Machine-learning estimates, not calculations

At the ML-r2SCAN+rVV10 level, the C (110) (Fd3̄m)/PbS (100) (Fm3̄m) interface shows an interface separation energy of 1.44 J m-2.